README: all listed values are machine-learned estimates of what the stated method would give and should not be cited as calculations or measurements. Some random noise has been added.

The ML-predicted r2SCAN result for the segregation energy (final minus initial energy as the dopant leaves the semiconductor interior for the best interface site) of N on a host lattice site sitting between the Lu3Si5 (AlB2 type with ordered vacancies) film and the Ge(110) surface (remark: an idealized interface) is -3.0 eV.
The best-site segregation energy (interface minus semiconductor interior) obtained with ML-predicted r2SCAN for the Rh/SiGe(001) interface with Nb at an interstitial site (remark: an idealized interface) is -3.2 eV.
Our ML-predicted r2SCAN estimate of the best-site segregation energy (interface minus semiconductor interior) for an extra C atom between lattice sites at the junction of V3Si (A15) and Ge(001) (remark: an idealized interface) is about -3.4 eV.
Result for the Be-on-Si substitution where TiGa3 (relaxed from COD 1533859) meets Si(001) (remark: an idealized interface), ML-predicted r2SCAN level, segregation energy: -2.3 eV.
ML-predicted r2SCAN interfacial segregation energy for Be substituting for Si in the interfacial region of Nb3Rh/SiGe(110) (remark: an idealized interface): -0.9 eV.
For one B atom in place of a host Si atom where SrSi meets Si(110) (remark: an idealized interface), the segregation energy (final minus initial energy as the dopant leaves the semiconductor interior for the best interface site) expected from ML-predicted r2SCAN is -0.55 eV.
The ML-predicted r2SCAN data give the dopant segregation energy (positive if the dopant prefers the semiconductor interior to every interface site) for a single Mn interstitial at the SiGe(001) face beneath a layer of HfSi2 (C49) (remark: an idealized interface) as -3.0 eV.
In this work, the best-site segregation energy (interface minus semiconductor interior) for an interface between Hf3Ge2 and Ge(110) containing one Pt atom in an interstitial position (remark: an idealized interface) at the ML-predicted r2SCAN level is -2.0 eV.
The segregation energy (minimum dopant energy over interface sites minus its energy within the semiconductor) that ML-predicted r2SCAN assigns to the N_i defect at the interface that Ge(001) forms with NiSi (remark: an idealized interface) is -2.01 eV.
For a system consisting of substitutional N where Au meets Si(111) (remark: an idealized interface), the ML-predicted r2SCAN solute segregation energy (energy with the dopant at its preferred interface site less that with it in the semiconductor) is -1.7 eV.
According to ML-predicted r2SCAN, the segregation energy for Mo3Ge (A15) on Si(111) with Fe at an interstitial site at the interface (remark: an idealized interface) equals about -2.9 eV.
With exchange and correlation described by ML-predicted r2SCAN, the dopant segregation energy for the P-on-Si substitution at the boundary between Si(110) and a film of Ta (bcc) (remark: an idealized interface) is -1.56 eV.
The table lists the ML-predicted r2SCAN interface segregation energy (lowest-energy interface site minus semiconductor bulk site) for one Ta atom in an interstitial position at the interface of LaRh2 (relaxed from COD 1539384) on Ge(110) (remark: an idealized interface) as -2.6 eV.
[ML-predicted r2SCAN] The bulk-to-interface segregation energy for a substitutional Bi atom at the interface between V3Ge and Si(110) (remark: an idealized interface) is -1.22 eV.
Within ML-predicted r2SCAN, the segregation energy (energy change on moving the dopant from inside the semiconductor to its most stable interface site) for the Tl/Ge(001) interface with an extra Pd atom between lattice sites (remark: an idealized interface) comes to -1.7 eV.
For the Mo_i defect located at the Si(001)/Y5Ge3 (Mn5Si3 type) boundary (remark: an idealized interface), the minimum segregation energy (interface minus semiconductor interior, at the most favourable site) at the ML-predicted r2SCAN level of theory is -1.7 eV.
